Estimates for ideal, clean interfaces

We ran ML-estimated r²SCAN+rVV10 on yttrium monosilicide (010) covered by calcium(001) (remark: this method has passed no lab check, and failed one on pairs that react) and found that its interfacial cleavage energy is 1.2 J/m^2.
When Si-ended trivanadium silicide (111) covered by platinum(111) is calculated with ML-estimated r²SCAN+rVV10 (remark: this method has passed no lab check, and failed one on pairs that react), the interfacial cleavage energy is 4.97 J/m^2.
We ran ML-estimated r²SCAN+rVV10 on hexagonal tungsten mononitride (10-10)/cubic cobalt(110) and found that its work of separation (WoS) is 3.11 J/m^2.
We ran ML-estimated r²SCAN+rVV10 on Im-3m Fe(110) on Pm-3m LaSn3(100) and found that its work of separation (WoS) is 2.74 J/m^2.